{"compound": "LaMg2In3", "space_group": "P63/mmc", "system": "(10-10) surface", "method": "ML-DFT-r2SCAN", "work function [eV]": 3.60}
{"compound": "Co₄Zr₃Ge₂P₂", "space_group": "Immm", "method": "ML-DFT-r2SCAN", "formation energy [eV/atom]": -0.86}
{"compound": "Cu₄Pd₃Ti₂", "space_group": "C2/m", "method": "ML-DFT-r2SCAN", "bulk modulus [GPa]": 175}
{"compound": "β-Al0.75In0.25GaO3/β-Al0.5Ga1.5O3 on β-Al1.25Ga0.75O3(−201)", "method": "an ML model of a dielectric-dependent hybrid + SOC", "remark": "this method failed a lab check", "hole barrier from the first layer into the second [eV]": 0.15}